# Values estimated by a neural network for known or invented materials

ML-r2SCAN+rVV10 on a learned potential's paths predicts that Mn diffusion via vacancies in MnZn4O5 in #71 (ion charge: 2, path: the easiest) has a migration energy ΔEm of 1.27 eV.
ML-r2SCAN+rVV10 predicts that tetragonal InGaP2(112) [zincblende (110)] covered by tetragonal CuGaS2(110) (remark: this method failed a lab check) has an ideal work of separation of 1.33 J m-2.
ML-r2SCAN+rVV10 gives Cs2S in #140 a shear modulus μ of 6.5 GPa.
ML-r2SCAN+D3 gives amorphous Ga0.47As0.35Sb0.18 (remark: a learned potential made the glass) a formation energy per atom (ΔEf) of -0.29 eV atom⁻¹.
ML-r2SCAN predicts that Ta3Sb/amorphous HfO2 (remark: a learned potential made the glass; this method failed a lab check) has an effective work function (EWF) of 4.05 eV.
ML-r2SCAN+rVV10 predicts that In8Sn2Bi2Pt5 in Cm has an estimated bandgap of 0.00 eV.
ML-r2SCAN+rVV10 gives K4MnCl6 in Im-3m an average electron effective mass of 0.58 m₀.
ML-r2SCAN predicts that amorphous Hf59Ta21La20 oxide (remark: a learned potential made the glass) has an εs of 20.4.
ML-HSE06 gives Co(Ca) in LiCa2YAg2PSe7 in #7 (remark: further charges may be stable) a (0/1-) thermodynamic transition level above the valence band edge of 1.05 eV.
ML-r2SCAN predicts that the (103) surface of MgGe3P2 in #119 has an ionization potential (IP) of 4.95 eV.
ML-r2SCAN+rVV10 with HSE06 band edges predicts that the cubic Na2O(111)/rhombohedral KTbS2(0001) interface, coincidence cell 2 (remark: 4f levels left out) has a VBO (Na2O relative to KTbS2) of 0.11 eV.
ML-r2SCAN with HSE06 band edges predicts that Vac(S) in La2S2(S2) in #12 (remark: further charges may be stable) has a (0/1-) thermodynamic transition level above the valence band edge of 2.08 eV.
ML-r2SCAN predicts that ThRu2 in #139 (remark: without LO-TO splitting) has a highest optical phonon frequency at Γ of 174 cm-1.
ML-r2SCAN+rVV10 predicts that amorphous SnO2–SiO2–ZnO (50 mol% SnO2, 45 mol% SiO2, 5 mol% ZnO) (remark: a learned potential made the glass) has a mass density (ρ) of 4.44 g/cm3.
ML-r2SCAN predicts that the (11-26) surface of BiIn3(BO3)4 in #167 has a specific surface energy of 0.93 J m-2.
ML-r2SCAN+rVV10 gives amorphous Al78In18Ga4 oxide (remark: a learned potential made the glass) a formation energy per atom (E_form) of -2.89 eV atom⁻¹.
ML-r2SCAN predicts that ordered Ti0.25Zr0.75Re in #166 has a compression modulus of 216 GPa.
ML-r2SCAN predicts that Mn-doped Al at 750 K has a grain boundary segregation free energy of -0.09 eV.
ML-r2SCAN predicts that the (101) surface of Tl2Ge2O7 in #92 has an ionization potential (IP) of 7.17 eV.
ML-r2SCAN+rVV10 gives a neutral Se vacancy in BaZnGeSe4 in Ama2 (Se-rich) an E_form of 1.86 eV.
ML-HSE06 gives the (111) surface of LiHgSbS3 in Cmce (from the bulk band edges) an ionization potential (IP) of 5.77 eV.
ML-r2SCAN with HSE06 band edges predicts that the Ta2B/Si(100) metal-semiconductor junction, with segregated F (remark: this method failed a lab check) has a Schottky barrier height for electrons of 0.40 eV.
ML-r2SCAN+rVV10 gives amorphous Al0.63Sn0.37O1.685 (remark: a learned potential made the glass) a formation energy per atom (E_form) of -2.58 eV atom⁻¹.
ML-r2SCAN predicts that HfGe2O6 in #65 has an E_form of -2.41 eV atom⁻¹.
ML-r2SCAN gives NiAlON in #2 a shear modulus μ of 87 GPa.
ML-HSE06 predicts that Ca2SnBi2Te3PbSe4 in #8 has an estimated bandgap of 0.81 eV.
ML-r2SCAN with HSE06 band edges predicts that N(i) in Zr3MoN6 in #25 (remark: further charges may be stable) has a (1+/0) thermodynamic transition level above the valence band edge of 1.08 eV.
ML-r2SCAN gives the (010) surface of ScAlO3 in P21/c an ionization potential (IP) of 6.81 eV.
ML-r2SCAN predicts that an amorphous SiO2/HfO2 gate stack with 75% Ga–25% Bi oxide dipole layer (remark: a learned potential made the glass; this method failed a lab check; the HfO2 is largely crystalline) has a threshold voltage shift ΔVth of -0.164 V.
ML-r2SCAN gives the (001) surface of Sc3Hf3N5 in C2/m a workfunction of 3.59 eV.
ML-r2SCAN predicts that Ca-doped Cu at 850 K has a grain boundary segregation free energy of -1.33 eV.
ML-r2SCAN gives Y6CoBi2 in #47 (remark: without LO-TO splitting) a highest optical phonon frequency at Γ of 200 cm-1.